{"formula": "(110)-oriented Co surface", "sg": "Fm-3m, cubic", "xc": "ML-RPBE", "adsorption energy of atomic sulfur at the GGA-RPBE level [eV]": -1.85}
{"formula": "Mn", "sg": "Im-3m", "case": "(110) surface", "xc": "ML-r2SCAN", "*OH adsorption energy ΔE from r2SCAN [eV]": -1.37}